{"formula": "La₂RhPt₃As₄", "sg": "P4̄m2, tetragonal", "xc": "ML-r2SCAN meta-GGA", "bulk modulus B0 [GPa]": 136}
{"formula": "S₀.₆₉Ga₀.₂₁Ge₀.₁ glass", "xc": "ML-r2SCAN+D3", "remark": "a learned potential made the glass", "energy of formation per atom [eV/atom]": -0.39}
{"formula": "monolayer MoSe2 on ZrTe2", "xc": "ML-r2SCAN+rVV10 with HSE06 band edges", "remark": "this method failed a lab check", "n-SBH [eV]": 1.16}
{"formula": "Tl₂GaAlSiTe₄", "sg": "P1, triclinic", "xc": "ML-r2SCAN meta-GGA", "bulk modulus B0 [GPa]": 23.1}
{"formula": "CaCo₂P₂", "sg": "I4/mmm, tetragonal", "xc": "ML-r2SCAN meta-GGA", "remark": "without LO-TO splitting", "highest phonon wavenumber at q = 0 (without LO–TO splitting) [cm-1]": 385}
{"formula": "NaLiTlBr3", "sg": "P-1", "case": "carriers: electrons", "xc": "ML-HSE06 with spin-orbit coupling where it matters, over all directions", "me* [m₀]": 0.72}
{"formula": "Ac₂Yb₃Pu₄Be₁₈S₂₇", "sg": "P3̄1m, trigonal", "xc": "ML-r2SCAN+rVV10", "estimated band gap Eg [eV]": 0.00}
{"formula": "Rh3Te2 on AlGaN2(10-10)", "xc": "ML-r2SCAN with HSE06 band edges", "remark": "this method failed a lab check", "n-SBH [eV]": 2.34}
{"formula": "CoF₂(101) (P4₂/mnm) on top of ZnSiO₃(100) (C2/c)", "xc": "ML-r2SCAN+rVV10 with HSE06 band edges", "valence band offset ΔEv (positive if lower in the substrate) [eV]": 1.01}
{"formula": "Si₇SnTe₉Au₂S₄", "sg": "C222₁, orthorhombic", "xc": "ML-r2SCAN meta-GGA", "remark": "without LO-TO splitting", "highest phonon wavenumber at q = 0 (without LO–TO splitting) [cm-1]": 555}
{"formula": "Sc₃Si₅ in contact with diamond(110)", "xc": "ML-r2SCAN meta-GGA", "interfacial energy [J/m^2]": 3.43}
{"formula": "Ba₃Nb₂NiO₉", "sg": "P6₃/mmc, hexagonal", "case": "(112̄0)-oriented surface, from the bulk band edges", "xc": "ML-HSE06 hybrid DFT", "ionization potential (IP) [eV]": 6.94}